These calculated values have been blurred a little, so none is exact

We ran approximate HSE06 hybrid DFT on a F–Nb defect pair (F(i)–Nb(Hf)) in monoclinic hafnium dioxide (remark: Nb_Hf–F_i can rearrange into a lower defect; the host may rearrange around F_i(0); F_i can rearrange into a lower defect) and found that its Eb (neutral pair from neutral constituents, > 0 is attractive) is 2.78 eV.
When a N–H defect pair (N(i)–H(i)) in gallium(III) nitride is calculated with approximate HSE06 hybrid DFT, the Eb (H(i) (q = +1) + N(i) (q = +1) → (H(i)-N(i)) (q = +2), > 0 is attractive) is 0.69 eV.
When a vacancy–N defect pair (VC–NC) in 3C-carborundum is calculated with approximate HSE06 hybrid DFT, the Eb (N(C) (q = +1) + Va(C) (q = 0) + 2 e⁻ → (N(C)-Va(C)) (q = -1), > 0 is attractive) is 0.72 eV.